Surrogate-model predictions

Within estimated HSE06, C on O's site next to Te on O's site in monoclinic ZrO2 in P21/c (remark: shallow levels aren't counted) is found to have a transition level (0/2-) above E_v of 3.68 eV. Within ML-predicted HSE06, N at an interstitial site adjacent to a Ge vacancy in zinc-blende Si0.5Ge0.5 in F-43m (ordered alloy structure) (remark: shallow levels aren't counted) is found to have a double acceptor level (-/2-) above E_v of 1.02 eV. Within ML-HSE06, a Zr-on-Sn substitution adjacent to a Si-on-Sn substitution in tetragonal rutile SnO2 (remark: shallow levels aren't counted) is found to have a donor level (+/0) above E_v of 0.65 eV. B on In's site next to N on O's site in bixbyite In2O3 in Ia-3 was studied in surrogate HSE06 (remark: shallow levels aren't counted), where its triple donor level (3+/2+) above E_v equals 1.57 eV. Within estimated HSE06, C at an interstitial site adjacent to a Mg-on-Ga substitution in wurtzite GaN (remark: shallow levels aren't counted) is found to have a donor level (+/0) above E_v of 1.69 eV. C on O's site next to Li on Hf's site in monoclinic HfO2 in P21/c was studied in ML-predicted HSE06 (remark: shallow levels aren't counted), where its acceptor level (0/-) above E_v equals 3.82 eV. A Sc-on-Si substitution adjacent to a K-on-C substitution in 4H-SiC was studied in estimated HSE06 (remark: shallow levels aren't counted), where its donor level (+/0) above E_v equals 1.24 eV. A N-on-O substitution adjacent to an Ag-on-Al substitution in α-Al2O3 in R-3c was studied in ML-predicted HSE06 (remark: shallow levels aren't counted), where its triple acceptor level (2-/3-) above E_v equals 4.39 eV. C on O's site next to Re on Ce's site in ceria (CeO2) in Fm-3m was studied in estimated HSE06 (remark: shallow levels aren't counted), where its triple acceptor level (2-/3-) above E_v equals 3.5 eV. Within surrogate HSE06, Cu at an interstitial site adjacent to a Sc-on-Mo substitution in 2H-MoS2 (remark: shallow levels aren't counted) is found to have an acceptor level (0/-) above E_v of 0.2 eV. Within ML-HSE06, Fe at an interstitial site adjacent to a N-on-O substitution in low quartz (SiO2) (remark: shallow levels aren't counted) is found to have a donor level (+/0) above E_v of 3.72 eV. Within ML-predicted HSE06, a Si-on-Ga substitution adjacent to a P-on-Zn substitution in monoclinic InGaZnO4 in P2/m (ordered alloy structure) (remark: shallow levels aren't counted) is found to have a transition level (4+/2+) above E_v of 2.02 eV. Within ML-HSE06, a Re-on-Si substitution adjacent to a K-on-Hf substitution in hafnon (HfSiO4) (remark: shallow levels aren't counted) is found to have an acceptor level (0/-) above E_v of 3.32 eV. A Sb-on-La substitution adjacent to a Ba-on-La substitution in hexagonal La2O3 was studied in ML-estimated HSE06 (remark: shallow levels aren't counted), where its transition level (+/-) above E_v equals 3.06 eV. A Ca-on-B substitution adjacent to a Be-on-B substitution in c-BN was studied in estimated HSE06 (remark: shallow levels aren't counted), where its acceptor level (0/-) above E_v equals 1.25 eV. A Se-on-O substitution adjacent to a Re-on-Ga substitution in beta-Ga2O3 in C2/m was studied in ML-estimated HSE06 (remark: shallow levels aren't counted), where its transition level (6+/5+) above E_v equals 0.46 eV. Within ML-estimated HSE06, a monovacancy adjacent to Bi on a lattice site in diamond-cubic Ge (remark: shallow levels aren't counted) is found to have an acceptor level (0/-) above E_v of 0.18 eV. Within surrogate HSE06, a Ca-on-Zn substitution adjacent to an As-on-O substitution in wurtzite ZnO in P63mc (remark: shallow levels aren't counted) is found to have a transition level (4+/3+) above E_v of 0.29 eV. Li at an interstitial site adjacent to Pd on a lattice site in diamond cubic Si was studied in ML-HSE06 (remark: shallow levels aren't counted), where its acceptor level (0/-) above E_v equals 0.92 eV. A Se-on-N substitution adjacent to a Mg-on-Al substitution in wurtzite AlN was studied in ML-predicted HSE06 (remark: shallow levels aren't counted), where its transition level (2+/0) above E_v equals 0.66 eV. Cr at an interstitial site adjacent to Cr at an interstitial site in 2H-WS2 was studied in ML-HSE06 (remark: shallow levels aren't counted), where its double donor level (2+/+) above E_v equals 0.86 eV. Within ML-predicted HSE06, a Ca-on-Si substitution adjacent to a C-on-Si substitution in beta-Si3N4 (remark: shallow levels aren't counted) is found to have an acceptor level (0/-) above E_v of 1.48 eV. Within ML-estimated HSE06, a Zn-on-Mg substitution adjacent to a C-on-Mg substitution in rock-salt MgO (remark: shallow levels aren't counted) is found to have a transition level (3-/4-) above E_v of 6.26 eV. A Hf vacancy adjacent to a Ca-on-Zr substitution in monoclinic ordered Hf0.5Zr0.5O2 in Pc (ordered alloy structure) was studied in surrogate HSE06 (remark: shallow levels aren't counted), where its transition level (0/2-) above E_v equals 1.44 eV. Within ML-predicted HSE06, F at an interstitial site adjacent to a Se vacancy in zinc-blende ZnSe in F-43m (remark: shallow levels aren't counted) is found to have a transition level (+/-) above E_v of 1.74 eV. Within surrogate HSE06, Al on Si's site next to As on O's site in Si2N2O in Cmc21 (remark: shallow levels aren't counted) is found to have an acceptor level (0/-) above E_v of 2.3 eV. Li at an interstitial site adjacent to an As-on-Zn substitution in cubic ZnTe in F-43m was studied in ML-predicted HSE06 (remark: shallow levels aren't counted), where its donor level (+/0) above E_v equals 0.7 eV. Mn at an interstitial site adjacent to an O vacancy in anatase TiO2 in I41/amd was studied in ML-estimated HSE06 (remark: shallow levels aren't counted), where its transition level (6+/5+) above E_v equals 1.53 eV. Within estimated HSE06, H at an interstitial site adjacent to a Fe-on-Al substitution in rhombohedral perovskite LaAlO3 (remark: shallow levels aren't counted) is found to have a donor level (+/0) above E_v of 3.01 eV. Within ML-predicted HSE06, a Zn-on-Sr substitution adjacent to a Na-on-Sr substitution in antiferrodistortive SrTiO3 (remark: shallow levels aren't counted) is found to have a donor level (+/0) above E_v of 0.41 eV. Within ML-HSE06, Mn at an interstitial site adjacent to a Mg-on-B substitution in zinc-blende BAs (remark: shallow levels aren't counted) is found to have an acceptor level (0/-) above E_v of 1.83 eV. K at an interstitial site adjacent to Be on a lattice site in cubic C in Fd-3m was studied in ML-predicted HSE06 (remark: shallow levels aren't counted), where its acceptor level (0/-) above E_v equals 1.62 eV.